formula  symmetry  system  theory  remark  result
β-Al1.25In0.25Ga0.5O3/β-(Al0.75Ga0.25)2O3 interface grown on β-Al0.25In0.25Ga1.5O3(001)  -  -  an ML model of a dielectric-dependent hybrid+SOC  this method failed a lab check  conduction band offset ΔE_c (positive if lower in β-Al1.25In0.25Ga0.5O3) 0.55 eV
SrLaAgOSe2  Cmcm  -  ML-r2SCAN+rVV10  -  hole eff. mass 1.04 m_e
Sc3TaO7  P-1  scandium–tantalum anti-site defect pair, charge: 0  ML-r2SCAN meta-GGA  -  antisite pair formation energy (nearby sites) 0.64 eV
Rb2Ba3Ta2W2O15  P-3m1  -  ML-HSE06 hybrid DFT  -  predicted bandgap 4.14 eV
Ca2Pt7AlPd3  I-4m2  -  ML-r2SCAN meta-GGA  -  compression modulus 169 GPa
LaScO3/LaAl0.25In0.75O3 interface grown on Sr0.5Pb0.5TiO3(001)  -  -  an ML model of a dielectric-dependent hybrid+SOC  this method failed a lab check  valence band offset ΔE_v (positive if lower in LaAl0.25In0.75O3) -0.17 eV
ZnBeSe2  Cm  at 300 K  ML-r2SCAN meta-GGA  -  κ_lat without phonon-isotope scattering 18.5 W m-1 K-1
Dy3NiAlSe7  P6_3  -  ML-r2SCAN meta-GGA  4f levels left out  predicted bandgap 1.32 eV